Machine-learning estimates, not calculations

TiO2(101) [P4_2/mnm] on a Cu2ZnSiTe4(110) [I-42m] substrate | ML-r²SCAN+rVV10 | W_sep 0.52 J/m^2
NiSb(10-10) [P6_3/mmc] on a Pd3Te2(010) [Cmcm] substrate | ML-r²SCAN+rVV10 | W_sep 1.47 J/m^2
RbLaO2(10-14) [R-3m] on a ZrO2(100) [P4_2/nmc] substrate | ML-r²SCAN+rVV10 | W_sep 1.56 J/m^2
Ti(10-11) [P6_3/mmc] on a Cr2AlC(0001) [P6_3/mmc] substrate | ML-r²SCAN+rVV10 | W_sep 4.99 J/m^2
BaF2(110) [Fm-3m] on an InN(11-20) [P6_3mc] substrate | ML-r²SCAN+rVV10 | W_sep 0.76 J/m^2
VH2(111) [Fm-3m] on a Fe3Si(111) [Fm-3m] substrate | ML-r²SCAN+rVV10 | W_sep 3.15 J/m^2
Nb(110) on antifluorite-structured Li2O(111) | ML-r²SCAN+rVV10 (remark: this method failed a lab check: a work of adhesion's change between two substrates) | W_sep 0.66 J/m^2
NiAl(111) [Pm-3m] on a NiAs(10-10) [P6_3/mmc] substrate | ML-r²SCAN+rVV10 | W_sep 2.56 J/m^2